Crystal & Space group & Method & Static permittivity \\
\hline
KBe16Sb5O28 & Cmm2 & ML-r²SCAN and HSE06 & 9.8 \\
AlSiPo & No. 166 & ML-r2SCAN & 10.1 \\